# Learned estimates of DFT results for real and hypothetical materials (not first-principles results)

As2O8RaSr2 (space group R-3) by ML-DFT-r2SCAN → hole density of states mass 14 m_e